Surrogate-model predictions

ZnO, Zn monovacancy paired with an interstitial vanadium atom by estimated HSE06 -> binding energy of the complex (energy cost of separating the pair) for neutral pair from neutral constituents 6.61 eV
alpha-Al2O3 in R-3c, Na on Al's site next to interstitial Cl by ML-HSE06 -> binding energy of the complex (energy cost of separating the pair) for Na$_{\mathrm{Al}}^{2-}$ + Cl$_{\mathrm{i}}^{+}$ → (Na$_{\mathrm{Al}}$–Cl$_{\mathrm{i}}$)$^{-}$ 1.71 eV
InGaZnO$_{4}$ in P2/m, Sc dopant on a Ga site paired with a Ga monovacancy, an ordered alloy by ML-HSE06 (remark: shallow levels aren't counted) -> (3−/0) level's depth below the conduction band minimum 1.32 eV
monoclinic HfO2 in P21/c, Li on Hf's site next to N on O's site by surrogate HSE06 (remark: shallow levels aren't counted) -> (−/0) level relative to the valence band maximum 2.6 eV
Si, Ag substitutional paired with an interstitial Cu atom by ML-predicted HSE06 -> binding energy of the complex (energy cost of separating the pair) for Ag$_{\mathrm{Si}}^{-}$ + Cu$_{\mathrm{i}}^{0}$ → (Ag$_{\mathrm{Si}}$–Cu$_{\mathrm{i}}$)$^{-}$ 1.27 eV
InP, I dopant on a P site paired with a Zn dopant on an In site by ML-HSE06 -> binding energy of the complex (energy cost of separating the pair) for Fermi energy at the conduction band edge 0.72 eV
2H-MoS2 in P63/mmc, Ga on Mo's site next to Ti on Mo's site by ML-predicted HSE06 (remark: shallow levels aren't counted) -> (2−/−) level relative to the valence band maximum 0.51 eV
WSe2 in P63/mmc, Ga migration by the interstitial mechanism, bulk 2H, charge +1 by ML-predicted r²SCAN -> migration barrier 1.39 eV
cubic Y2O3 in Ia-3, Ag on Y's site next to interstitial O by surrogate HSE06 -> binding energy of the complex (energy cost of separating the pair) for Ag$_{\mathrm{Y}}^{0}$ + O$_{\mathrm{i}}^{0}$ → (Ag$_{\mathrm{Y}}$–O$_{\mathrm{i}}$)$^{0}$ 1.02 eV
antiferrodistortive SrTiO$_{3}$, Si dopant on an O site paired with a Ta dopant on a Sr site by ML-predicted HSE06 (remark: shallow levels aren't counted) -> (0/+) level relative to the valence band maximum 3.03 eV
rutile TiO$_{2}$, Se dopant on an O site paired with an Y dopant on a Ti site by estimated HSE06 -> binding energy of the complex (energy cost of separating the pair) for Se$_{\mathrm{O}}^{2+}$ + Y$_{\mathrm{Ti}}^{-}$ → (Se$_{\mathrm{O}}$–Y$_{\mathrm{Ti}}$)$^{+}$ 0.16 eV
rutile GeO$_{2}$ in P4$_{2}$/mnm, Lu dopant on a Ge site paired with a Si dopant on a Ge site by ML-estimated HSE06 -> binding energy of the complex (energy cost of separating the pair) for Lu$_{\mathrm{Ge}}^{0}$ + Si$_{\mathrm{Ge}}^{0}$ → (Lu$_{\mathrm{Ge}}$–Si$_{\mathrm{Ge}}$)$^{0}$ 0.3 eV
MgO, N dopant on an O site paired with an interstitial Li atom by ML-predicted HSE06 -> binding energy of the complex (energy cost of separating the pair) for N$_{\mathrm{O}}^{+}$ + Li$_{\mathrm{i}}^{+}$ → (N$_{\mathrm{O}}$–Li$_{\mathrm{i}}$)$^{2+}$ -0.37 eV
cubic ZnS, interstitial N atom paired with an interstitial vanadium atom by estimated HSE06 (remark: shallow levels aren't counted) -> (+/2+) level relative to the valence band maximum 0.38 eV
4H-SiC in P63mc, B on C's site next to interstitial Fe by ML-predicted HSE06 (remark: shallow levels aren't counted) -> (+/2+) level relative to the valence band maximum 0.41 eV
cassiterite (SnO$_{2}$), Ca dopant on a Sn site paired with a Nb dopant on a Sn site by ML-HSE06 -> binding energy of the complex (energy cost of separating the pair) for Ca$_{\mathrm{Sn}}^{-}$ + Nb$_{\mathrm{Sn}}^{+}$ → (Ca$_{\mathrm{Sn}}$–Nb$_{\mathrm{Sn}}$)$^{0}$ 1.06 eV
GaN in P63mc, Mn migration by the interstitial mechanism, wurtzite, charge +1 by surrogate r²SCAN -> migration barrier 1.13 eV
HfZrO4 in Pc, Ga on Hf's site next to interstitial Co, an ordered alloy by estimated HSE06 (remark: shallow levels aren't counted) -> (3−/2−) level relative to the valence band maximum 5.37 eV
GaP, Ag dopant on a Ga site paired with a Ta dopant on a Ga site by ML-predicted HSE06 (remark: shallow levels aren't counted) -> (0/+) level relative to the valence band maximum 0.24 eV
diamond (C), Bi substitutional paired with an interstitial vanadium atom by estimated HSE06 (remark: shallow levels aren't counted) -> (2+/3+) level relative to the valence band maximum 0.73 eV
rhombohedral LaAlO$_{3}$, W dopant on an Al site paired with an interstitial Cu atom by estimated HSE06 -> binding energy of the complex (energy cost of separating the pair) for W$_{\mathrm{Al}}^{+}$ + Cu$_{\mathrm{i}}^{+}$ → (W$_{\mathrm{Al}}$–Cu$_{\mathrm{i}}$)$^{2+}$ 0.28 eV
monoclinic ZrO$_{2}$ in P2$_{1}$/c, Ga dopant on a Zr site paired with an interstitial Na atom by ML-predicted HSE06 -> binding energy of the complex (energy cost of separating the pair) for Ga$_{\mathrm{Zr}}^{-}$ + Na$_{\mathrm{i}}^{-}$ → (Ga$_{\mathrm{Zr}}$–Na$_{\mathrm{i}}$)$^{2-}$ 0.77 eV
α-quartz SiO2 in P3221, Nb on Si's site next to interstitial K by ML-estimated HSE06 -> binding energy of the complex (energy cost of separating the pair) for neutral pair from neutral constituents 3.09 eV
AlN, Ag dopant on an Al site paired with a Mg dopant on an Al site by ML-predicted HSE06 -> binding energy of the complex (energy cost of separating the pair) for Ag$_{\mathrm{Al}}^{-}$ + Mg$_{\mathrm{Al}}^{-}$ → (Ag$_{\mathrm{Al}}$–Mg$_{\mathrm{Al}}$)$^{2-}$ -0.26 eV